{"formula": "amorphous Sc0.55P0.45O1.95", "xc": "ML-r2SCAN with HSE06's shift", "remark": "a learned potential made the glass; this method failed a lab check", "estimated Tauc gap energy ET [eV]": 6.1}
{"formula": "amorphous SiHfGeOx (Si:Hf:Ge = 80:16:4)", "xc": "ML-r2SCAN with HSE06's shift", "remark": "a learned potential made the glass; this method failed a lab check", "estimated Tauc gap energy ET [eV]": 6.4}
{"formula": "amorphous Sc0.47Hf0.44La0.09O1.72", "xc": "ML-r2SCAN with HSE06's shift", "remark": "a learned potential made the glass; this method failed a lab check", "estimated Tauc gap energy ET [eV]": 5.4}
{"formula": "amorphous aluminum boron silicon oxynitride (Al0.66B0.24Si0.1O0.791N0.506)", "xc": "ML-r2SCAN with HSE06's shift", "remark": "a learned potential made the glass; this method failed a lab check", "estimated Tauc gap energy ET [eV]": 5.0}
{"formula": "amorphous Ta45La44Ca11 oxide", "xc": "ML-r2SCAN with HSE06's shift", "remark": "a learned potential made the glass; this method failed a lab check", "estimated Tauc gap energy ET [eV]": 5.1}
{"formula": "amorphous Pb0.67Ta0.19Zn0.14O1.29", "xc": "ML-r2SCAN with HSE06's shift", "remark": "a learned potential made the glass; this method failed a lab check", "estimated Tauc gap energy ET [eV]": 3.1}
{"formula": "amorphous Ta0.44W0.29Ti0.27O2.51", "xc": "ML-r2SCAN with HSE06's shift", "remark": "a learned potential made the glass; this method failed a lab check", "estimated Tauc gap energy ET [eV]": 4.1}
{"formula": "amorphous Se0.42Ag0.35Te0.23", "xc": "ML-r2SCAN with HSE06's shift", "remark": "a learned potential made the glass; this method failed a lab check", "estimated Tauc gap energy ET [eV]": 0.6}
{"formula": "amorphous Zr19Se81", "xc": "ML-r2SCAN with HSE06's shift", "remark": "a learned potential made the glass; this method failed a lab check", "estimated Tauc gap energy ET [eV]": 1.5}
{"formula": "amorphous As0.42Nb0.33Se0.25", "xc": "ML-r2SCAN with HSE06's shift", "remark": "a learned potential made the glass; this method failed a lab check", "estimated Tauc gap energy ET [eV]": 1.8}
{"formula": "amorphous silicon lanthanum oxynitride (Si0.81La0.19O0.553N0.902)", "xc": "ML-r2SCAN with HSE06's shift", "remark": "a learned potential made the glass; this method failed a lab check", "estimated Tauc gap energy ET [eV]": 4.6}
{"formula": "amorphous In47Sn29W13Ge11 oxide", "xc": "ML-r2SCAN with HSE06's shift", "remark": "a learned potential made the glass; this method failed a lab check", "estimated Tauc gap energy ET [eV]": 3.1}
{"formula": "amorphous aluminum barium strontium oxynitride (Al0.73Ba0.16Sr0.11O1.027N0.225)", "xc": "ML-r2SCAN with HSE06's shift", "remark": "a learned potential made the glass; this method failed a lab check", "estimated Tauc gap energy ET [eV]": 4.5}
{"formula": "a-B0.59Sc0.21Si0.2Ox", "xc": "ML-r2SCAN with HSE06's shift", "remark": "a learned potential made the glass; this method failed a lab check", "estimated Tauc gap energy ET [eV]": 6.4}
{"formula": "amorphous Sr0.64Zr0.23Hf0.13O1.36", "xc": "ML-r2SCAN with HSE06's shift", "remark": "a learned potential made the glass; this method failed a lab check", "estimated Tauc gap energy ET [eV]": 4.9}
{"formula": "amorphous Ge0.63B0.29Mg0.08O1.77", "xc": "ML-r2SCAN with HSE06's shift", "remark": "a learned potential made the glass; this method failed a lab check", "estimated Tauc gap energy ET [eV]": 5.0}
{"formula": "amorphous Si72Zn19Co9 oxide", "xc": "ML-r2SCAN with HSE06's shift", "remark": "a learned potential made the glass; this method failed a lab check", "estimated Tauc gap energy ET [eV]": 4.9}
{"formula": "amorphous Ca50Y50 oxide", "xc": "ML-r2SCAN with HSE06's shift", "remark": "a learned potential made the glass; this method failed a lab check", "estimated Tauc gap energy ET [eV]": 4.8}
{"formula": "amorphous Nb55La45 oxide", "xc": "ML-r2SCAN with HSE06's shift", "remark": "a learned potential made the glass; this method failed a lab check", "estimated Tauc gap energy ET [eV]": 4.6}
{"formula": "amorphous W0.52Zr0.48O2.52", "xc": "ML-r2SCAN with HSE06's shift", "remark": "a learned potential made the glass; this method failed a lab check", "estimated Tauc gap energy ET [eV]": 4.2}
{"formula": "amorphous Sb67Ge8Te13Se12", "xc": "ML-r2SCAN with HSE06's shift", "remark": "a learned potential made the glass; this method failed a lab check", "estimated Tauc gap energy ET [eV]": 0.3}
{"formula": "amorphous Al0.85Si0.13B0.02Ox", "xc": "ML-r2SCAN with HSE06's shift", "remark": "a learned potential made the glass; this method failed a lab check", "estimated Tauc gap energy ET [eV]": 5.8}
{"formula": "amorphous aluminum barium boron oxynitride (Al0.73Ba0.22B0.05O0.71N0.454)", "xc": "ML-r2SCAN with HSE06's shift", "remark": "a learned potential made the glass; this method failed a lab check", "estimated Tauc gap energy ET [eV]": 4.0}
{"formula": "amorphous Sb0.37Se0.3As0.25Ga0.08", "xc": "ML-r2SCAN with HSE06's shift", "remark": "a learned potential made the glass; this method failed a lab check", "estimated Tauc gap energy ET [eV]": 0.6}
{"formula": "amorphous indium barium zirconium oxynitride (In0.38Ba0.32Zr0.3O1.065N0.283)", "xc": "ML-r2SCAN with HSE06's shift", "remark": "a learned potential made the glass; this method failed a lab check", "estimated Tauc gap energy ET [eV]": 2.9}
{"formula": "amorphous silicon aluminum oxynitride (Si0.92Al0.08O1.149N0.541)", "xc": "ML-r2SCAN with HSE06's shift", "remark": "a learned potential made the glass; this method failed a lab check", "estimated Tauc gap energy ET [eV]": 5.6}
{"formula": "amorphous Ge16Sb18Se57Te9", "xc": "ML-r2SCAN with HSE06's shift", "remark": "a learned potential made the glass; this method failed a lab check", "estimated Tauc gap energy ET [eV]": 1.5}
{"formula": "amorphous Si0.76La0.12Zr0.07K0.05Ox", "xc": "ML-r2SCAN with HSE06's shift", "remark": "a learned potential made the glass; this method failed a lab check", "estimated Tauc gap energy ET [eV]": 6.2}
{"formula": "amorphous Ga0.47Al0.43Ti0.1O1.55", "xc": "ML-r2SCAN with HSE06's shift", "remark": "a learned potential made the glass; this method failed a lab check", "estimated Tauc gap energy ET [eV]": 4.3}
{"formula": "amorphous silicon calcium boron oxynitride (Si0.71Ca0.18B0.11O1.284N0.321)", "xc": "ML-r2SCAN with HSE06's shift", "remark": "a learned potential made the glass; this method failed a lab check", "estimated Tauc gap energy ET [eV]": 5.8}
{"formula": "amorphous Ti0.66Nb0.34O2.17", "xc": "ML-r2SCAN with HSE06's shift", "remark": "a learned potential made the glass; this method failed a lab check", "estimated Tauc gap energy ET [eV]": 4.0}
{"formula": "amorphous Bi0.64Si0.22Zr0.14O1.68", "xc": "ML-r2SCAN with HSE06's shift", "remark": "a learned potential made the glass; this method failed a lab check", "estimated Tauc gap energy ET [eV]": 3.6}